Task: estimate the ML-DFT-HSE06 result for C<sub>6</sub>H<sub>8</sub>ClNO<sub>3</sub> (space group No. 14).
Answer: clamped-ion dielectric permittivity ε(∞) 2.71

Q: What does ML-r2SCAN+rVV10 give for a BaAu<sub>2</sub>P<sub>4</sub>(001) [Fddd]/WSe<sub>2</sub>(0001) [P6<sub>3</sub>/mmc] stack, lattice match 2 (remark: this method failed a lab check)?
A: The ideal work of separation is 0.31 J/m2.